Estimated by a model fitted to DFT

Q: What does ML-r²SCAN+rVV10 give for Zr₅Al₃C(101̄1)/Pt(100)?
A: The W_sep is 5.41 J/m^2.

Task: estimate the ML-r²SCAN+rVV10 result for I4/mmm Pt2Si(101) on Pbcn V2C(111).
Answer: W_sep 3.57 J/m^2

Task: estimate the ML-r²SCAN+rVV10 result for BaF₂(110)/KAs(001).
Answer: W_sep 0.58 J/m^2

Task: estimate the ML-r²SCAN+rVV10 result for I4/mcm Mo2B(001) on Pm-3m BaMoO3(100).
Answer: W_sep 4.61 J/m^2

Task: estimate the ML-r²SCAN+rVV10 result for Al(111)/CoGa(111).
Answer: W_sep 4.32 J/m^2

Q: What does ML-r²SCAN+rVV10 give for WC(101̄1)/LaRh(001)?
A: The W_sep is 3.1 J/m^2.

Q: What does ML-r²SCAN+rVV10 give for SrAgP(101̄4)/tetragonal GeO₂(100)?
A: The W_sep is 0.95 J/m^2.

Q: What does ML-r²SCAN+rVV10 give for a Ru(0001)/KCl(001) (rock salt structure) stack (remark: this method failed a lab check: a work of adhesion's change between two substrates)?
A: The W_sep is 0.49 J/m^2.

Task: estimate the ML-r²SCAN+rVV10 result for Zr₅Ge₃(0001)/La₂O₂Te(101) (remark: this method failed a lab check: work of separation).
Answer: W_sep 1.65 J/m^2

Task: estimate the ML-r²SCAN+rVV10 result for MnPd(001)/MgPd(100).
Answer: W_sep 3.21 J/m^2

Task: estimate the ML-r²SCAN+rVV10 result for MgPdF₆(011̄2)/MgTiO₃(011̄2).
Answer: W_sep 0.91 J/m^2

Task: estimate the ML-r²SCAN+rVV10 result for Co₂Al₉(001)/HfIr₃(100).
Answer: W_sep 7.49 J/m^2

Task: estimate the ML-r²SCAN+rVV10 result for Fm-3m Au(111) on P4/nmm CuMnAs(100).
Answer: W_sep 2.24 J/m^2

Task: estimate the ML-r²SCAN+rVV10 result for RbHoO₂(0001)/cubic PbTiO₃(100).
Answer: W_sep 0.42 J/m^2

Task: estimate the ML-r²SCAN+rVV10 result for TbHg(100)/NbB₂(112̄0).
Answer: W_sep 3.5 J/m^2

Q: What does ML-r²SCAN+rVV10 give for CoSi₂(111)/Hf₃AlN(001)?
A: The W_sep is 3.18 J/m^2.

Q: What does ML-r²SCAN+rVV10 give for CoGa(110)/NbRu(101)?
A: The W_sep is 4.24 J/m^2.

Q: What does ML-r²SCAN+rVV10 give for NaBr(110)/Cu₂ZnSiTe₄(001)?
A: The W_sep is 0.44 J/m^2.

Task: estimate the ML-r²SCAN+rVV10 result for Ti₅Si₃(101̄0)/Ta₆S(101̄).
Answer: W_sep 4.27 J/m^2

Task: estimate the ML-r²SCAN+rVV10 result for InBi(001)/Nb₂Se₃(101̄).
Answer: W_sep 0.4 J/m^2

Task: estimate the ML-r²SCAN+rVV10 result for ScAl₃(111)/LaP(100) (remark: this method failed a lab check: work of separation).
Answer: W_sep 1.28 J/m^2

Task: estimate the ML-r²SCAN+rVV10 result for Ti₂GaN(0001)/LaRh₂(100).
Answer: W_sep 4.06 J/m^2

Task: estimate the ML-r²SCAN+rVV10 result for NdMg₂(111)/cubic ZrO₂(111) (remark: this method failed a lab check: work of separation).
Answer: W_sep 1.41 J/m^2

Task: estimate the ML-r²SCAN+rVV10 result for Cu₂CdSiTe₄(103)/AlGaN₂(010) [wurtzite (10-10)].
Answer: W_sep 0.77 J/m^2

Task: estimate the ML-r²SCAN+rVV10 result for a RuAl(110)/N-terminated Ti₃AlN(111) (antiperovskite structure) stack (remark: this method has passed no lab check, and failed one on pairs that react).
Answer: W_sep 3.77 J/m^2

Q: What does ML-r²SCAN+rVV10 give for Ti₅Si₃(0001)/TiAl₃(001)?
A: The W_sep is 3.4 J/m^2.

Q: What does ML-r²SCAN+rVV10 give for Hf₅Ge₃(101̄1)/Hf₅Al₃N(101̄1)?
A: The W_sep is 3.81 J/m^2.

Task: estimate the ML-r²SCAN+rVV10 result for Pm-3m TiIr3(110) on Pm-3m SrTiO3(110) (remark: this method failed a lab check: work of separation).
Answer: W_sep 2.31 J/m^2

Task: estimate the ML-r²SCAN+rVV10 result for Pm-3m CsBr(110) on I4/m Ba2CaWO6(101).
Answer: W_sep 0.72 J/m^2

Q: What does ML-r²SCAN+rVV10 give for Im-3m Nb(110) on Pnma Ca3SiO(001) (remark: this method failed a lab check: work of separation)?
A: The W_sep is 1.15 J/m^2.

Q: What does ML-r²SCAN+rVV10 give for P63mc AlN(10-10) on I-42d MgGeP2(100)?
A: The W_sep is 1.39 J/m^2.

Task: estimate the ML-r²SCAN+rVV10 result for CrSb(0001)/RbAgO(110) (remark: this method failed a lab check: work of separation).
Answer: W_sep 1.59 J/m^2